Estimates, from a fitted model

ML-estimated band gap energy [eV]:
Cs3Sb0.87Bi1.13Cl9: 2.8
CdSbClO2: 3.2
BaNaYTe3: 2.2
Lu3O7V: 2.5
Sb1.94As0.06Se3: 1.1
CsAg2Sb: 1.0
Na2DyAg3Te4: 1.2
Ag3SBr0.6I0.4: 1.0
Co3HgBr7: 2.9
In1.01Cu0.36Se2.64: 1.0
Ca2Ni2OCl6: 3.3
GaP0.13Sb0.87: 0.76
Tl6S(TeO5)2: 3.1
SrMgSO: 4.2
RbMgCl2.94Br0.06: 8.1
RbTe0.97Se0.03: 1.4
Sn2(H4WO6)(H6WO6)·2H2O: 4.0
Sm3BN4: 2.1
Fe0.02Al0.98F3: 7.0
Li0.04Ag0.96GaSe2 [I-42d]: 1.8
CuGaS0.16Se1.84: 1.7
Al6InGa3P10: 2.4
Sr0.05Zn0.95O: 3.2
Nd1.37Ni0.63O2.28P0.66: 1.1